Machine-learning estimates, not calculations

Q: What does ML-predicted HSE give for S on O's site next to interstitial Co in β-Ga2O3 (C2/m) (remark: shallow levels aren't counted)?
A: The transition level below conduction band (+4/+2) is 3.11 eV.

Task: estimate the surrogate r²SCAN result for migration of the Y_Nb–Va_Nb pair in bcc niobium.
Answer: migration barrier 1.15 eV

Q: What does ML-HSE give for a Fe interstitial complexed with a vacant Al site (Feᵢ–Va_Al) in α-alumina?
A: The binding energy (positive if they attract) (v_Al(-2) + Fe_i(+2) → v_Al–Fe_i(0)) is 4.44 eV.

Task: estimate the estimated r²SCAN result for migration of the As interstitial in 4H-silicon carbide (neutral).
Answer: migration barrier 1.82 eV

Q: What does ML-estimated HSE give for Nb on Sn's site next to interstitial Ni in rutile SnO2 (P42/mnm)?
A: The binding energy (positive if they attract) (Nb_Sn(+1) + Ni_i(+1) → Nb_Sn–Ni_i(+2)) is -0.31 eV.

Task: estimate the surrogate r²SCAN result for migration of the Zr interstitial in diamond-cubic silicon (neutral).
Answer: migration barrier 2.2 eV

Q: What does ML-predicted HSE give for a substitutional Te atom complexed with a substitutional P atom (Te_Ge–P_Ge) in alpha-germanium?
A: The binding energy (positive if they attract) (P_Ge(+1) + Te_Ge(+2) + 2 e⁻ → P_Ge–Te_Ge(+1)) is 0.33 eV.

Q: What does ML-predicted HSE give for C on Zr's site next to F on O's site in monoclinic ZrO2 (P21/c) (remark: shallow levels aren't counted)?
A: The transition level above valence band (+3/+2) is 0.32 eV.